Neither calculated nor measured, every value below is a machine-learned model's estimate of what the named method would find. Some random noise has been added.

At the estimated HSE06 level, the defect-pair binding energy (all species neutral, positive for attraction) for Na on the Si sublattice as a nearest neighbour of Sc at an interstitial site in SiGe is 3.21 eV.
The entry for a complex of one vacancy and three N on adjoining lattice sites in Ge (Fd-3m) with an extra Na atom between lattice sites attached records the estimated HSE06 interstitial trapping energy (energy before capture minus energy after, neutral charge states throughout) as about 3.0 eV.
At the estimated HSE06 level, the stepwise interstitial binding energy for germanium containing the Co interstitial attached to a dopant-vacancy complex of composition As3V (remark: all defects neutral) is about 3.06 eV.
The table lists the estimated HSE06 trapping energy (energy released when the neutral cluster binds one more neutral interstitial) for Mn at an interstitial site attached to the NV complex in silicon as 3.1 eV.
With exchange and correlation described by estimated HSE06, the defect-defect binding energy for the nearest-neighbour configuration of the In_Si substitutional defect and substitutional vanadium on the Si site in silicon (remark: all defects neutral) is 1.7 eV.
In the case of Sn on the Ge sublattice and interstitial Ag in adjacent positions in the Ge (Fd-3m) lattice, the pair binding strength (energy by which the neutral pair lies below its separate neutral constituents) from estimated HSE06 is 0.4 eV.
For a system consisting of a vacancy with two P on neighbouring lattice sites in silicon after capturing the H_i defect, the estimated HSE06 capture energy (drop in energy on adding one neutral interstitial to the neutral cluster) is 2.2 eV.
The estimated HSE06 number for the binding energy (energy released when two neutral defects form a neutral pair) of the first-neighbour pair formed by Ta occupying one Si site and an interstitial Na atom in SiGe is about 0.8 eV.
